Estimated by a model fitted to DFT

Q: What does ML-predicted r2SCAN+rVV10 give for the fcc Al(100)/FeB-type ZrGe(110) interface?
A: The work of separation W$_{sep}$ is 2.11 J/m2.

Q: What does ML-predicted r2SCAN+rVV10 give for Pm-3m ScPt3(100) on Fm-3m Ir(111)?
A: The work of separation W$_{sep}$ is 4.54 J/m2.

Q: What does ML-predicted r2SCAN+rVV10 give for the NaTl-type LiGa(111)/tetragonal ZrO$_{2}$(101) interface (remark: this method failed a lab check: work of separation)?
A: The work of separation W$_{sep}$ is 0.84 J/m2.

Q: What does ML-predicted r2SCAN+rVV10 give for P4/mbm V3B2(201) on F-43m AlAs(110) (remark: this method failed a lab check: work of separation)?
A: The work of separation W$_{sep}$ is 2.47 J/m2.